Output of a DFT surrogate for possibly hypothetical materials.

tetragonal Cu2HgGeS4(110)/chalcopyrite AgAlTe2(110) heterostructure, coincidence cell 2 | ML-r²SCAN+rVV10 with HSE06 band edges | valence-band edge of Cu2HgGeS4 above that of AgAlTe2 -0.2 eV
cubic KHgF3(100)/rhombohedral MoS2(0001) heterostructure | ML-r²SCAN+rVV10 with HSE06 band edges | valence-band edge of KHgF3 above that of MoS2 -0.3 eV
tetragonal InPS4(100)/TiO2(101) (P4_2/mnm) heterostructure | ML-r²SCAN+rVV10 with HSE06 band edges | valence-band edge of InPS4 above that of TiO2 0.6 eV
rhombohedral BaTiF6(11-20)/tetragonal InGaAs2(112) [zincblende (110)] heterostructure, coincidence cell 4 | ML-r²SCAN+rVV10 with HSE06 band edges | valence-band edge of BaTiF6 above that of InGaAs2 -6.0 eV
hexagonal K3Sb(0001)/cubic LaP(100) heterostructure | ML-r²SCAN+rVV10 with HSE06 band edges | valence-band edge of K3Sb above that of LaP 0.1 eV
Th3P4-type Th3Sb4(110)/tetragonal CuInSe2(110) heterostructure | ML-r²SCAN+rVV10 with HSE06 band edges | valence-band edge of Th3Sb4 above that of CuInSe2 0.5 eV
Fm-3m Mg2Sn(111) on Pnma Cs2S(101) | ML-r²SCAN+rVV10 with HSE06 band edges | valence-band edge of Mg2Sn above that of Cs2S 2.4 eV
P4/nmm PbBrF(001) on I-42d CuInTe2(110), fit 2 | ML-r²SCAN+rVV10 with HSE06 band edges | valence-band edge of PbBrF above that of CuInTe2 -2.7 eV
SiC(110) (F-43m)/SnSe(100) (Pnma) heterostructure | ML-r²SCAN+rVV10 with HSE06 band edges | valence-band edge of SiC above that of SnSe -0.9 eV
orthorhombic InBr(010)/cubic CaSe(100) heterostructure | ML-r²SCAN+rVV10 with HSE06 band edges | valence-band edge of InBr above that of CaSe 0.7 eV
trigonal PtS2(0001)/tetragonal CuGaS2(101) heterostructure | ML-r²SCAN+rVV10 with HSE06 band edges | valence-band edge of PtS2 above that of CuGaS2 0.0 eV
α-CaF2(110)/rhombohedral InSe(0001) heterostructure | ML-r²SCAN+rVV10 with HSE06 band edges | valence-band edge of CaF2 above that of InSe -3.2 eV
B1 LiF(100)/cubic BeSe(100) heterostructure, coincidence cell 2 | ML-r²SCAN+rVV10 with HSE06 band edges | valence-band edge of LiF above that of BeSe -6.0 eV
cubic PbF2(111)/cubic Si(111) heterostructure, coincidence cell 2 | ML-r²SCAN+rVV10 with HSE06 band edges | valence-band edge of PbF2 above that of Si -3.0 eV
cubic CdS(110)/tetragonal Ba2TiSi2O8(100) heterostructure | ML-r²SCAN+rVV10 with HSE06 band edges | valence-band edge of CdS above that of Ba2TiSi2O8 2.3 eV
rhombohedral perovskite PrAlO3(11-20)/bixbyite Dy2O3(110) heterostructure | ML-r²SCAN+rVV10 with HSE06 band edges (remark: 4f levels left out) | valence-band edge of PrAlO3 above that of Dy2O3 -0.1 eV